Estimates from a network trained on simulations for real and hypothetical materials (not simulated directly).

compound	space group	method	static dielectric constant ε0
FeSeO₃F	#14	ML-r2SCAN+U and HSE06	10
Sr3TiMo2O9	C2	ML-r2SCAN+U and PBEsol+U	41
ScLaGe₂O₇	#5	ML-r²SCAN	13
wurtz-kesterite ZnAg₂SiS₄	-	ML-r2SCAN+rVV10	8